To the reader: each result here is what a machine-learned model estimates the named functional would give, not a calculation or measurement. Some random noise has been added.

Q: What is the surrogate HSE06 binding energy of the added interstitial for the B2V cluster in germanium with interstitial W attached (remark: all defects neutral)? A: 4.6 eV.
Within the surrogate HSE06 approximation, the binding energy (positive if they attract) (between neutral defects) for a defect pair of a Mg substitutional and a S substitutional in diamond cubic Si takes the value about 3.1 eV.
For interstitial W held at a vacancy decorated with two Zn on adjacent substitutional sites in diamond-cubic Ge (Fd-3m) (remark: all defects neutral), the interstitial-to-cluster binding energy expected from surrogate HSE06 is 2.6 eV.
The binding energy of the added interstitial obtained with surrogate HSE06 for an extra Cu atom between lattice sites added to a dopant-vacancy complex of composition ZnV in diamond-cubic Ge (Fd-3m) (remark: all defects neutral) is 2.86 eV.
[surrogate HSE06] The vacancy-dopant cluster binding energy (amount by which the neutral cluster lies below all its isolated neutral parts) for a single Be3SnV defect in α-germanium is about 2.63 eV.
As for a cluster of one Se and three Te substituted next to a vacancy in diamond cubic elemental silicon (Fd$\bar{3}$m), the total neutral-cluster binding energy with surrogate HSE06 comes out at 10.9 eV.
For the pair binding energy (neutral defects, isolated defects minus complex) for the Pd_i-Ag_i complex in diamond-cubic Ge (Fd-3m), the surrogate HSE06 value is 0.8 eV.
With the surrogate HSE06 functional, the binding energy (positive if they attract) (between neutral defects) for Hf(i)–Ni(i) in zinc blende Si0.5Ge0.5 (F-43m, an ordered alloy) works out to 1.52 eV.
The surrogate HSE06 functional places the interstitial trapping energy (energy before capture minus energy after, neutral charge states throughout) for diamond cubic elemental silicon (Fd-3m) containing a single Fe interstitial attached to a monovacancy with two Ge substituted in its first shell at 4.09 eV.
